Approximate values from a learned model for possibly hypothetical materials (not first-principles results).

Q: What does ML-r²SCAN+rVV10 give for melt-quenched amorphous aluminum silicon boron phosphorus oxide (Al₀.₄Si₀.₃₇B₀.₁₄P₀.₀₉O₁.₇₇₅) (remark: a learned potential made the glass)?
A: The Young's modulus E is 72 GPa.

Q: What does ML-r²SCAN give for cubic Cs₆WAs₄ in P4̄3m?
A: The bulk modulus is 14.7 GPa.

Task: estimate the ML-r²SCAN+rVV10 with HSE06 band edges result for CoAl(110) on BaO-ended BaZrO3(001) (cubic perovskite structure).
Answer: Schottky barrier Φn 1.88 eV

Q: What does ML-r²SCAN+rVV10 with HSE06 band edges give for a rhombohedral AlF₃(011̄2)/monoclinic Nb₂O₅(100) junction?
A: The valence-band offset (film minus the substrate) is -2.73 eV.

Q: What does ML-r²SCAN+rVV10 give for Cr(110) on a ThO₂(110) substrate (remark: this method failed a lab check)?
A: The separation work is 1.54 J/m².

Task: estimate the ML-HSE06 result for Sr3CaS3O in P31c.
Answer: high-frequency dielectric constant ε∞ 4.15

Task: estimate the ML-r²SCAN+rVV10 with HSE06 band edges result for the point defect Fe_In in orthorhombic lithium selenoindate (remark: further charges may be stable).
Answer: (0/-1) level relative to the valence band maximum 1.86 eV

Q: What does ML-r²SCAN+rVV10 give for Mg4OBr6 in P63mc (at 300 K)?
A: The κ_lat without phonon-isotope scattering is 1.50 W/m·K.

Task: estimate the ML-r²SCAN result for the neutral point defect V_Se in monoclinic NiSc₆Se₃ in P2₁/m (Se-rich).
Answer: formation energy 4.23 eV

Q: What does ML-r²SCAN give for cubic NdMg₂Ag in Fm3̄m?
A: The bulk modulus is 51.5 GPa.

Q: What does ML-r²SCAN with hybrid band edges give for amorphous B0.7Ga0.3O1.29N0.14 on monolayer MoTe2 (remark: a learned potential made the glass; this method failed a lab check)?
A: The conduction-band offset (insulator minus the semiconductor) is 1.45 eV.

Task: estimate the ML-r²SCAN+rVV10 with HSE06 band edges result for the point defect Mn_In in monoclinic indium sesquiselenide in Cc (optimal growth conditions for forming the defect) (remark: further charges may be stable).
Answer: midgap formation energy 0.40 eV